{"formula": "orthorhombic V4KCs3P4S20", "sg": "Iba2", "case": "T = 300 K", "xc": "ML-r2SCAN+rVV10", "isotopically pure κph [W m-1 K-1]": 0.49}
{"formula": "Cs2InH2N", "sg": "P4/mmm", "xc": "ML-r2SCAN+rVV10", "modulus of rigidity [GPa]": 10.8}
{"formula": "tetragonal silver indium sulfide (AgIn5S8)", "sg": "P-42m", "case": "v_S", "xc": "ML-r2SCAN+rVV10 with HSE06 band edges", "remark": "further charges may be stable", "(+/0) charge transition level above the VBM [eV]": 0.57}
{"formula": "tetragonal BaMnIn6 intermetallic", "sg": "P4/mmm", "xc": "ML-r2SCAN", "heat of formation [eV/atom]": -0.31}